Crystal & Space group & Theory & Static refractive index n(0) \\
\hline
triclinic MgNb$_2$O$_8$ & P1 & ML-r²SCAN+rVV10 shifted to the HSE06 gap & 1.94 \\
AcI2Br & Cmcm & ML-r²SCAN+rVV10 shifted to the HSE06 gap & 2.06 \\
Mg3In2S6 & R3 & ML-r²SCAN shifted to the HSE06 gap & 2.13 \\
monoclinic Si$_5$H$_3$CdCl$_5$O$_2$ & P2$_1$/c & ML-r²SCAN+rVV10 shifted to the HSE06 gap & 1.87 \\
orthorhombic NaUAlZn$_2$Cu$_2$Se$_7$ & Cmcm & ML-r²SCAN shifted to the HSE06 gap & 2.52 \\
monoclinic CsSBr$_2$ & C2 & ML-r²SCAN+rVV10 shifted to the HSE06 gap & 1.96 \\
K3TlI4 & Cmmm & ML-r²SCAN+rVV10 shifted to the HSE06 gap & 1.86 \\
hexagonal Sm$_3$CuSnS$_7$ & P6$_3$ & ML-r²SCAN shifted to the HSE06 gap & 2.59 \\
hexagonal Zn$_2$Ge$_3$O$_8$ & P6$_3$mc & ML-r²SCAN+U shifted to the HSE06 gap & 1.89 \\
rhombohedral TlNpSe$_2$ & R-3m & ML-r²SCAN+rVV10 shifted to the HSE06 gap & 2.86 \\
monoclinic ZrAgSe$_6$I & P2$_1$/c & ML-r²SCAN shifted to the HSE06 gap & 2.91 \\
monoclinic Mg$_6$AlGaO$_9$ & Pm & ML-r²SCAN shifted to the HSE06 gap & 1.70 \\
trigonal RbTlZrCl$_6$ & P-31c & ML-r²SCAN+rVV10 shifted to the HSE06 gap & 1.78 \\
monoclinic KCsGeSe$_3$ & C2/m & ML-r²SCAN+rVV10 shifted to the HSE06 gap & 2.09 \\
Cr3H9SBr & C2/m & ML-r²SCAN+rVV10 shifted to the HSE06 gap & 2.12 \\
triclinic Ba$_2$ScTaO$_6$ & P-1 & ML-r²SCAN shifted to the HSE06 gap & 2.05 \\
triclinic C$_{10}$H$_{12}$La$_2$O$_{14}$ & P-1 & ML-r²SCAN+rVV10 shifted to the HSE06 gap & 1.65 \\
orthorhombic BaEr$_2$CoO$_5$ & Immm & ML-r²SCAN+U shifted to the HSE06 gap & 2.02 \\
triclinic BaCd$_3$Ge$_{10}$O$_6$N$_{12}$ & P1 & ML-r²SCAN shifted to the HSE06 gap & 2.02 \\
tetragonal RaSr$_2$Eu$_6$H$_{18}$ & P4/mmm & ML-r²SCAN shifted to the HSE06 gap & 2.25 \\
triclinic Ba$_2$Cr$_3$O$_8$ & P-1 & ML-r²SCAN+U shifted to the HSE06 gap & 2.26 \\
triclinic MnSc$_2$VO$_6$ & P1 & ML-r²SCAN+U shifted to the HSE06 gap & 2.26 \\
triclinic Sr$_4$SiN$_4$ & P-1 & ML-r²SCAN shifted to the HSE06 gap & 2.31 \\
orthorhombic Ca$_3$VN$_3$ & Cmcm & ML-r²SCAN shifted to the HSE06 gap & 2.63 \\
monoclinic Cs$_2$RbScBr$_6$ & P2$_1$/c & ML-r²SCAN shifted to the HSE06 gap + SOC & 1.73 \\
rhombohedral CuNi$_2$(PO$_4$)$_2$ & R-3m & ML-r²SCAN+U shifted to the HSE06 gap & 1.81 \\
monoclinic Cs$_4$AmF$_{10}$ & C2/m & ML-r²SCAN shifted to the HSE06 gap & 1.559 \\
monoclinic Cu$_3$P$_4$O$_6$F$_6$ & P2$_1$ & ML-r²SCAN shifted to the HSE06 gap & 1.67 \\
CsK2P & Fm-3m & ML-r²SCAN+rVV10 shifted to the HSE06 gap & 2.52 \\
rhombohedral RbCdYB$_6$O$_{12}$ & R3 & ML-r²SCAN shifted to the HSE06 gap & 1.61 \\
rhombohedral K$_3$CuO$_2$F$_2$ & R32 & ML-r²SCAN+rVV10 shifted to the HSE06 gap & 1.67 \\
monoclinic Fr$_3$RbW$_6$O$_{20}$ & C2 & ML-r²SCAN shifted to the HSE06 gap & 1.99 \\